Task: estimate the ML-r²SCAN result for Au₆Mg₅Sn (space group No. 65).
Answer: ε″(633 nm) 19

Q: What does ML-r²SCAN give for Pt₅Te₂ (space group No. 15)?
A: The ε″(633 nm) is 23.